Rough figures, taken from calculations and perturbed at random

According to approximate HSE06 hybrid DFT, F on O's site next to N on O's site in hexagonal La2O3 in P-3m1 (remark: F_O–N_O(+1) is lower with its parts further apart) has an E_bind for (F_O–N_O)⁺ formed from F_O⁺ + N_O⁰ (energy cost of separating the pair) of 0.1 eV.
According to approximate HSE06 hybrid DFT, a hydrogen–yttrium defect pair (H_i–Y_Al) in aluminum nitride (AlN) has an E_bind for (Y_Al–H_i)⁺ formed from Y_Al⁰ + H_i⁺ (energy cost of separating the pair) of 0.93 eV.